amorphous SiO2/HfO2 with a mixed-oxide dipole layer (75% Dy, 25% Pm) by ML-DFT-r2SCAN (remark: a learned potential made the glass; this method failed a lab check; the HfO2 is largely crystalline) → gate threshold voltage shift -0.430 V